ML-r2SCAN meta-GGA gives PdFe3In4Se12 (C2/m) a largest principal plasma frequency of 0.92 eV.

ML-r2SCAN meta-GGA predicts that TiC (Fm-3m) has a phonon free energy at 600 K of 6 meV per atom.

ML-r2SCAN meta-GGA gives Cs3LiOs2O8 (P-3m1) a density-of-states mass m_d* for holes of 16.6 mₑ.

ML-r2SCAN meta-GGA gives RhNi2GaIn3 (P3m1) a lightness in the CIE L*a*b* color space of 76.3.

ML-r2SCAN meta-GGA gives Ru2Si (Fm-3m) a reflectance at 550 nm of 61.3 %.

ML-r²SCAN+rVV10 shifted to the HSE06 gap gives N18H12Dy2O14 (P-1) an optical birefringence (λ → ∞) of 0.32.

ML-r²SCAN+rVV10 gives Rb5Si3Sn2Te15 (P21/m) (at 300 K) a phonon thermal diffusivity of 0.280 mm²/s.

ML-r²SCAN+rVV10 with HSE06 band edges predicts that a film of cubic MgAl2O4 (111) on trigonal Mg3Nb6O11 (0001) has an electron barrier from Mg3Nb6O11 into MgAl2O4 of 2.53 eV.

ML-r²SCAN + SOC predicts that C10H10F2N6O6 (P2_1/c) has a r2SCAN band gap with spin-orbit coupling of 3.30 eV.

ML-r²SCAN with HSE06 band edges gives bromine replacing oxygen in orthorhombic W3Fe2O12 (remark: further charges may be stable) a trap depth E_c − E_t (+/0) of 0.99 eV.

ML-r2SCAN meta-GGA gives Bi2Au3 (I4/mmm) a reflectance at 633 nm of 69.0 %.

ML-r²SCAN shifted to the HSE06 gap gives Al3PdF12 (P-1) a birefringence (λ = 589 nm) of 0.086.

ML-HSE06 + SOC gives the Ga0.5625In0.4375As–Al0.5625Ga0.4375As0.625Sb0.375 heterointerface, strained to In0.625Al0.375As (001) a predicted band gap of In0.4375Ga0.5625As of 0.544 eV.

ML-r²SCAN+U and HSE06 predicts that Ra3FeTaO7 (P2) has a highest piezoelectric harvester figure of merit of 1.44 GPa.

ML-r²SCAN+rVV10 shifted to the HSE06 gap gives HoSeS5 (P1) an optical birefringence (λ → ∞) of 0.40.

ML-r2SCAN meta-GGA predicts that Mg3IrO2In3 (P-62m) has a lightness in the CIE L*a*b* color space of 73.3.